## Au<sub>3</sub>In deposited on germanium(001)
ML-r2SCAN with HSE06 band edges results
remark: this method failed a lab check
electron barrier: 0.7 eV

## non-crystalline Zr<sub>69</sub>Mg<sub>19</sub>Zn<sub>12</sub>
ML-r²SCAN results
remark: a learned potential made the glass
density: 5.7 g/cm³

## Nb(110) on MgO(001) (rock salt structure)
ML-r2SCAN+rVV10 with HSE06 band edges results
electron barrier: 2.6 eV

## iridium(111) deposited on rutile-type zinc fluoride (100)
ML-r2SCAN+rVV10 results
remark: this method failed a lab check
work of separation: 0.7 J/m²

## LaYIrGa [Amm2]
ML-r²SCAN results
resistivity at 300 K: 82 μΩ cm

## Ga<sub>3</sub>Mg–a-Al<sub>2</sub>O<sub>3</sub> interface
ML-r²SCAN results
remark: a learned potential made the glass
unrelaxed work of separation: 1.4 J/m²

## Ba<sub>3</sub>Si<sub>2</sub>O<sub>9</sub> [R-3c]
ML-r²SCAN results
predicted band gap: 3.7 eV

## Rb<sub>2</sub>LiAlAs<sub>2</sub>(101) slab [Ibam], from the bulk band edges
ML-HSE results
ionization potential: 3.6 eV

## Mo<sub>28</sub>F<sub>28</sub>CdCl<sub>2</sub>N<sub>8</sub> [P-1]
ML-r2SCAN+rVV10 results
predicted band gap: 1.1 eV

## barium orthostannate (001) [I4/mmm] covered by zinc(0001) [P6<sub>3</sub>/mmc]
ML-r2SCAN+rVV10 with HSE06 band edges results
remark: this method failed a lab check
electron barrier: 1.2 eV

## Zn<sub>2</sub>FeSbO<sub>6</sub> [R3]
ML-r2SCAN+U and HSE06 results
static dielectric constant: 18

## Pr<sub>2</sub>Pt<sub>8</sub>Ga [Amm2]
ML-r²SCAN results
formation energy: -0.9 eV per atom

## strontium fluoride (110) [Fm-3m] on top of aluminum phosphide (110) [F-43m]
ML-r2SCAN+rVV10 results
remark: this method failed a lab check
work of separation: 1.2 J/m²

## BaCdSiSe<sub>4</sub> [Ama2]
ML-r2SCAN+rVV10 results
hole mass: 1.1 m_e

## FeGeN<sub>2</sub> [Pna2<sub>1</sub>]
ML-HSE results
predicted band gap: 2.4 eV

## Ta<sub>3</sub>V [Fm-3m]
ML-GGA-PBEsol results
formation energy: 0.1 eV per atom